| formula | symmetry | method | remark | top optical phonon [cm⁻¹] |
|---|---|---|---|---|
| SrHo₄MgO₈ | R3̄m, no. 166 | ML-r2SCAN meta-GGA | without LO-TO splitting | 631 |
| Th₃SbN₃ | R3̄, no. 148 | ML-r2SCAN meta-GGA | without LO-TO splitting | 555 |